Rough figures, taken from calculations and perturbed at random

compound & space group & case & theory & remark & transition level above valence band (+1/-1) [eV] \\
\hline
monoclinic HfO2 & P21/c & nearest-neighbour pair of substitutional Sr on the Hf site and a single H interstitial & approximate HSE06 & the host may rearrange around Sr_Hf–H_i(+1) & 0.36 \\